Surrogate-model predictions for known or invented materials.

Within ML-r2SCAN meta-GGA, the (001) facet of OCu (P4/nmm, #129) is found to have a ΔE_ads(CO) at the r²SCAN level of -0.61 eV.
a film of Nb(110) on CaMoO4(001) (scheelite type) was studied in ML-r2SCAN+rVV10 (remark: this method failed a lab check), where its ideal work of separation equals 2.19 J/m2.
Within ML-r2SCAN+rVV10, a film of K(110) on CaMoO4(112) (scheelite type) (remark: this method failed a lab check) is found to have an ideal work of separation of 0.71 J/m2.
Within ML-r2SCAN+rVV10, Bi2Ga6Pd (P-62m, #189) is found to have a heat of formation of 0.00 eV/atom.
Li5Sn2Bi (P4/mmm) was studied in ML-r2SCAN+rVV10, where its estimated band gap Eg equals 0.00 eV.
Within ML-r2SCAN meta-GGA, Y2AuRuB2N2 (P-4m2) is found to have a plasma energy ħω_p of 4.28 eV.
Within ML-RPBE, the (110) facet of Pt5LaGe3 (Cmc2_1, #36) is found to have a DFT-RPBE adsorption energy E_ads of N of 0.74 eV.
TaLi3O4 (C2/m, #12) was studied in ML-r2SCAN meta-GGA, where its ε∞ equals 3.70.